ML-r2SCAN predicts that Al and Se on each other's sites in AgAlSe2 (I-42d) (charge: 0) has an energy to exchange two nearby atoms of 6.79 eV.